crystal & method & remark & dens. [g cm⁻³] \\
\hline
amorphous Hf36La33Y22Zr9 oxide & ML-r²SCAN+rVV10 & a learned potential made the glass & 7.04 \\
44Bi$_2$O$_3$-40Nb$_2$O$_5$-16Al$_2$O$_3$ glass (mol%) & ML-r²SCAN+rVV10 & a learned potential made the glass & 6.25 \\
Si$_{86}$P$_{14}$ glass & ML-r²SCAN & a learned potential made the glass & 3.47 \\
Zr$_{0.38}$Al$_{0.32}$Hf$_{0.23}$Zn$_{0.07}$O$_{1.59}$N$_{0.12}$ glass & ML-r²SCAN+rVV10 & a learned potential made the glass & 5.98 \\
71ZnO-16GeO$_2$-9WO$_3$-4TiO$_2$ glass (mol%) & ML-r²SCAN+rVV10 & a learned potential made the glass & 5.57 \\
non-crystalline Ca$_{51}$Ti$_{30}$La$_{19}$ & ML-r²SCAN & a learned potential made the glass & 2.93 \\
non-crystalline Fe$_{35}$Co$_{43}$W$_{11}$Nb$_{11}$ & ML-r²SCAN & a learned potential made the glass & 9.97 \\
As$_{12}$Sb$_9$Te$_{79}$ glass & ML-r²SCAN+rVV10 & a learned potential made the glass & 5.71 \\
71Al$_2$O$_3$-23K$_2$O-6P$_2$O$_5$ glass (mol%) & ML-r²SCAN+rVV10 & a learned potential made the glass & 2.61 \\
amorphous B69Zr18Ca13 oxynitride with 90% N & ML-r²SCAN+rVV10 & a learned potential made the glass & 3.19 \\
55HfO$_2$-37TeO$_2$-8GeO$_2$ glass (mol%) & ML-r²SCAN+rVV10 & a learned potential made the glass & 7.16 \\
92.3In$_2$O$_3$-7.7GeO$_2$ glass (mol%) & ML-r²SCAN+rVV10 & a learned potential made the glass & 6.81 \\
amorphous Ge10Sb16S49In25 & ML-r²SCAN+rVV10 & a learned potential made the glass & 4.67 \\
amorphous P38In19Ge43 & ML-r²SCAN+rVV10 & a learned potential made the glass & 4.91 \\
amorphous Si86Ba10Sr4 oxynitride with 31% N & ML-r²SCAN+rVV10 & a learned potential made the glass & 3.02 \\
Sb$_{55}$Si$_{22}$Te$_{23}$ glass & ML-r²SCAN+rVV10 & a learned potential made the glass & 5.41 \\
B$_{0.46}$Si$_{0.38}$Al$_{0.16}$O$_{0.178}$N$_{1.008}$ glass & ML-r²SCAN+rVV10 & a learned potential made the glass & 2.71 \\
non-crystalline Co$_{74}$B$_{24}$Mo$_2$ & ML-r²SCAN & a learned potential made the glass & 8.35 \\
non-crystalline Fe$_{82}$B$_{11}$Ta$_7$ & ML-r²SCAN & a learned potential made the glass & 8.52 \\
Hf$_{0.54}$Al$_{0.41}$Zr$_{0.05}$O$_{0.879}$N$_{0.611}$ glass & ML-r²SCAN+rVV10 & a learned potential made the glass & 7.43 \\
69.3HfO$_2$-30.7Ta$_2$O$_5$ glass (mol%) & ML-r²SCAN+rVV10 & a learned potential made the glass & 8.65 \\
60.1SnO$_2$-25.2Ga$_2$O$_3$-14.7In$_2$O$_3$ glass (mol%) & ML-r²SCAN+rVV10 & a learned potential made the glass & 6.28 \\
amorphous As4S79Mg17 & ML-r²SCAN+rVV10 & a learned potential made the glass & 2.25 \\
88BaO-12HfO$_2$ glass (mol%) & ML-r²SCAN+rVV10 & a learned potential made the glass & 5.83 \\
amorphous Sr84Ta10N6 oxide & ML-r²SCAN+rVV10 & a learned potential made the glass & 4.95 \\
As$_{37}$S$_{49}$Se$_{14}$ glass & ML-r²SCAN+rVV10 & a learned potential made the glass & 3.34 \\
non-crystalline Co$_{58}$B$_{26}$Fe$_{16}$ & ML-r²SCAN & a learned potential made the glass & 7.99 \\
Al$_{0.54}$Y$_{0.46}$O$_{0.896}$N$_{0.403}$ glass & ML-r²SCAN+rVV10 & a learned potential made the glass & 4.17 \\
68.4TiO$_2$-23In$_2$O$_3$-5.3Al$_2$O$_3$-3.3La$_2$O$_3$ glass (mol%) & ML-r²SCAN+rVV10 & a learned potential made the glass & 5.08 \\
amorphous Ga50La38Si12 oxide & ML-r²SCAN+rVV10 & a learned potential made the glass & 5.33 \\
Ta$_{20}$Se$_{80}$ glass & ML-r²SCAN+rVV10 & a learned potential made the glass & 5.55 \\
Fe$_{48}$B$_{52}$ glass & ML-r²SCAN & a learned potential made the glass & 6.53 \\